Surrogate-model predictions for possibly hypothetical materials (not first-principles results).

1. SrMgS2(111) in Cmme, #67: ML-r2SCAN+U+rVV10 ionization energy 5.08 eV
2. Mg4As2O9(011) in P-1, #2: ML-r2SCAN meta-GGA ionization energy 7.13 eV
3. Cd4Si10O23F2 in C2, (001) surface: ML-r2SCAN meta-GGA ionization energy 7.69 eV
4. SrMg3(CO3)4(21-31) in R32, #155: ML-r2SCAN meta-GGA ionization energy 6.21 eV
5. Sr2P2Te6(100) in P21/c, #14: ML-r2SCAN+rVV10 ionization energy 5.19 eV
6. MgGeAsP(012) in I212121, #24: ML-r2SCAN+rVV10 ionization energy 5.34 eV
7. LiIn4P3TeS(100) in Imm2, #44: ML-r2SCAN meta-GGA ionization energy 5.45 eV
8. PbGe15O32(011) in C2, #5: ML-r2SCAN meta-GGA ionization energy 7.86 eV
9. KNaNdTaO5(111) in P4/nmm, #129: ML-r2SCAN meta-GGA (remark: 4f levels left out) ionization energy 4.66 eV
10. CsAsBr4(001) in P21, #4: ML-r2SCAN meta-GGA ionization energy 6.54 eV
11. BaZn(CO3)2 in R-3, (10-14) surface: ML-r2SCAN+rVV10 ionization energy 6.00 eV
12. Y4ThTiAl6N4O13(112) in I4/mcm, #140: ML-r2SCAN meta-GGA ionization energy 4.81 eV
13. AuAlGeSe4(102) in I-4, #82: ML-r2SCAN meta-GGA ionization energy 5.73 eV
14. PbMg(BO3)2(21-34) in R-3, #148: ML-r2SCAN meta-GGA ionization energy 7.14 eV
15. Cs15Na7Sb7ICl42 in P1, (1-10) surface: ML-r2SCAN+rVV10 ionization energy 5.49 eV
16. Ni2V2O7 in P-3, (0001) surface: ML-r2SCAN meta-GGA ionization energy 7.94 eV
17. AgGa5Hf2(NO3)8 in R-3, (0001) surface: ML-r2SCAN meta-GGA ionization energy 6.22 eV
18. Ba5Sm2Hf4Mg2N12(021) in Pmn21, #31: ML-r2SCAN meta-GGA (remark: 4f levels left out) ionization energy 2.43 eV
19. Ta2Si5Ge4Se18O5(100) in Cmcm, #63: ML-r2SCAN meta-GGA ionization energy 6.05 eV
20. RbMoSbO6 in Ima2, (100) surface: ML-r2SCAN meta-GGA ionization energy 6.36 eV
21. AgZn2(BO3)F2(0001) in R32, #155: ML-r2SCAN meta-GGA ionization energy 6.71 eV
22. La3Ho9Bi4O24(111) in Ia-3, #206: ML-r2SCAN meta-GGA (remark: 4f levels left out) ionization energy 5.00 eV
23. LiAg3Zr2O6(001) in I4/m, #87: ML-r2SCAN meta-GGA ionization energy 5.17 eV
24. CeO2(110) in Fm-3m, #225: ML-r2SCAN+rVV10 ionization energy 5.80 eV